Estimates for ideal, clean interfaces

Cu(001)/CdF2(110)
functional: surrogate r2SCAN+rVV10
remark: this method failed a lab check: a work of adhesion's change between two substrates
interface separation energy: 1.09 J m-2

Ag(001)/Si-terminated Mo5Si3(110)
functional: surrogate r2SCAN+rVV10
remark: this method has passed no lab check, and failed one on pairs that react
interface separation energy: 2.01 J m-2

ScAl3(110) [Pm-3m] on Co2AlSi2(01-11) [P-3m1]
functional: surrogate r2SCAN+rVV10
work of separation per unit area: 2.89 J m-2

SrZrO3(100) [Pm-3m] on SrCuAs(10-10) [P63/mmc]
functional: surrogate r2SCAN+rVV10
work of separation per unit area: 1 J m-2

Au(001)/Nb2O5(111)
functional: surrogate r2SCAN+rVV10
remark: this method failed a lab check: a work of adhesion's change between two substrates
interface separation energy: 0.57 J m-2

VRh3(100) [Pm-3m] on AgCl(110) [Fm-3m]
functional: surrogate r2SCAN+rVV10
remark: this method failed a lab check: work of separation
work of separation per unit area: 2.01 J m-2

Lu2SiO5(20-1) [C2/c] on Y2GeO5(20-1) [C2/c]
functional: surrogate r2SCAN+rVV10
work of separation per unit area: 3.02 J m-2

Cu2ZnSiS4(010) [Pmn21] on SrMg2N2(0001) [P-3m1]
functional: surrogate r2SCAN+rVV10
work of separation per unit area: 1.03 J m-2

Ag(001)/Y2Si2O7(110)
functional: surrogate r2SCAN+rVV10
remark: this method failed a lab check: a work of adhesion's change between two substrates
interface separation energy: 0.74 J m-2

Cmcm V2B3(010) on I-42m V3S(100)
functional: surrogate r2SCAN+rVV10
work of separation per unit area: 4.48 J m-2

NbB2(10-11) [P6/mmm] on Y3Ge4(001) [Cmcm]
functional: surrogate r2SCAN+rVV10
work of separation per unit area: 2.1 J m-2

LaGaO3(001) [Pnma] on Sr2Ta2O7(010) [Cmcm]
functional: surrogate r2SCAN+rVV10
work of separation per unit area: 1.2 J m-2

Fm-3m YB12(111) on P-31c Ti6O(10-10)
functional: surrogate r2SCAN+rVV10
work of separation per unit area: 6.79 J m-2

LaCd(110) [Pm-3m] on YSi2(10-11) [P6/mmm]
functional: surrogate r2SCAN+rVV10
work of separation per unit area: 2.05 J m-2

TiSe2(0001) [P-3m1] on Mo2GaC(10-12) [P63/mmc]
functional: surrogate r2SCAN+rVV10
work of separation per unit area: 1.32 J m-2

P-6m2 NbN(10-10) on P63/mmc La(0001)
functional: surrogate r2SCAN+rVV10
work of separation per unit area: 2.74 J m-2